Surrogate-model predictions

Task: estimate the estimated r2SCAN+rVV10 result for B2 YAg(111) deposited on trigonal NiTe2(0001).
Answer: work of separation 2.36 J/m²

Q: What does estimated r2SCAN+rVV10 give for P21/m HfS3(001) on F-43m BN(110)?
A: The work of separation is 0.45 J/m².

Q: What does estimated r2SCAN+rVV10 give for orthorhombic ZrSi(010) deposited on rhombohedral KYS2(10-11) (remark: this method failed a lab check: work of separation)?
A: The work of separation is 0.56 J/m².

Task: estimate the estimated r2SCAN+rVV10 result for I4/m Nb4N5(001) on Fm-3m BaSe(100) (remark: this method failed a lab check: work of separation).
Answer: work of separation 1.03 J/m²

Q: What does estimated r2SCAN+rVV10 give for cubic TiC(100) deposited on anti-ThCr2Si2-type Gd2BiO2(101)?
A: The work of separation is 1.69 J/m².

Task: estimate the estimated r2SCAN+rVV10 result for cubic Cu3Au(111) deposited on cubic YMg(110).
Answer: work of separation 2.78 J/m²

Task: estimate the estimated r2SCAN+rVV10 result for tetragonal Tb2O2Te(103) deposited on tetragonal InGaAs2(100) [zincblende (110)].
Answer: work of separation 0.64 J/m²

Q: What does estimated r2SCAN+rVV10 give for P3121 IrGe4(10-10) on P4/nmm PrOCl(001) (remark: this method failed a lab check: work of separation)?
A: The work of separation is 0.36 J/m².

Q: What does estimated r2SCAN+rVV10 give for the interface between Ru(0001) and rock salt-type KBr(001) (remark: this method failed a lab check: a work of adhesion's change between two substrates)?
A: The work of separation is 0.59 J/m².

Q: What does estimated r2SCAN+rVV10 give for cubic MgAu(110) deposited on monoclinic BiO2(111) (remark: this method failed a lab check: work of separation)?
A: The work of separation is 3.94 J/m².

Q: What does estimated r2SCAN+rVV10 give for scheelite CaWO4(001) deposited on tetragonal CaO2(001)?
A: The work of separation is 0.49 J/m².

Q: What does estimated r2SCAN+rVV10 give for Sn(100) on YAlO3(100) (orthorhombic perovskite structure) (remark: this method failed a lab check: a work of adhesion's change between two substrates)?
A: The work of separation is 0.74 J/m².

Q: What does estimated r2SCAN+rVV10 give for L12 NbRh3(100) deposited on hexagonal HfB2(0001)?
A: The work of separation is 6.33 J/m².

Q: What does estimated r2SCAN+rVV10 give for trigonal CaZn2As2(0001) deposited on trigonal SrSb2O6(11-20)?
A: The work of separation is 0.89 J/m².

Q: What does estimated r2SCAN+rVV10 give for antifluorite K2S(111) deposited on orthorhombic Na2PtO2(011)?
A: The work of separation is 0.5 J/m².

Task: estimate the estimated r2SCAN+rVV10 result for WC-type ZrTe(10-10) deposited on cubic Ba3SnO(100).
Answer: work of separation 1.35 J/m²

Q: What does estimated r2SCAN+rVV10 give for α-Ga(001) deposited on γ′-Cu3Al(100)?
A: The work of separation is 2.23 J/m².

Task: estimate the estimated r2SCAN+rVV10 result for cubic RuAl(110) deposited on perovskite SrBiO3(010) (remark: this method failed a lab check: work of separation).
Answer: work of separation 2.95 J/m²

Q: What does estimated r2SCAN+rVV10 give for I4/mmm Pt2Si(100) on P-3m1 PtSe2(0001)?
A: The work of separation is 1 J/m².

Task: estimate the estimated r2SCAN+rVV10 result for orthorhombic LaRh(111) deposited on trigonal Ta2C(01-11).
Answer: work of separation 2.97 J/m²

Q: What does estimated r2SCAN+rVV10 give for face-centered cubic Ag(100) deposited on trigonal TiTe2(0001)?
A: The work of separation is 1.01 J/m².

Task: estimate the estimated r2SCAN+rVV10 result for chalcopyrite ZnSnSb2(110) deposited on antiperovskite K3OI(110).
Answer: work of separation 0.32 J/m²

Q: What does estimated r2SCAN+rVV10 give for fluorite ThO2(110) deposited on α-Cr2O3(01-12)?
A: The work of separation is 1.41 J/m².

Task: estimate the estimated r2SCAN+rVV10 result for the interface between Fe(110) and rock salt-type KBr(001) (remark: this method failed a lab check: a work of adhesion's change between two substrates).
Answer: work of separation 0.43 J/m²

Q: What does estimated r2SCAN+rVV10 give for Al(111) on B-ended MgB2(10−14) (aluminium diboride structure) (remark: this method has passed no lab check, and failed one on pairs that react)?
A: The work of separation is 1.66 J/m².

Q: What does estimated r2SCAN+rVV10 give for B2 YAg(110) deposited on hexagonal TiB2(10-12)?
A: The work of separation is 3.24 J/m².

Q: What does estimated r2SCAN+rVV10 give for cubic Nb3Sn(111) deposited on tetragonal HfO2(101) (remark: this method failed a lab check: work of separation)?
A: The work of separation is 1.79 J/m².

Task: estimate the estimated r2SCAN+rVV10 result for tetragonal NbTe4(111) deposited on tetragonal TiSb2(112).
Answer: work of separation 1.11 J/m²

Task: estimate the estimated r2SCAN+rVV10 result for hexagonal Be(0001) deposited on hexagonal AlN(0001)A (remark: this method failed a lab check: work of separation).
Answer: work of separation 3.16 J/m²

Q: What does estimated r2SCAN+rVV10 give for the interface between CuPd(110) and wolframite-type InTaO4(010) (remark: this method failed a lab check: a work of adhesion's change between two substrates)?
A: The work of separation is 1.51 J/m².

Task: estimate the estimated r2SCAN+rVV10 result for Ca(001) on YTaO4(−111) (M′-fergusonite structure) (remark: this method failed a lab check: a work of adhesion's change between two substrates).
Answer: work of separation 1.13 J/m²

Q: What does estimated r2SCAN+rVV10 give for tetragonal NbAs(001) deposited on cubic VH2(111)?
A: The work of separation is 3.1 J/m².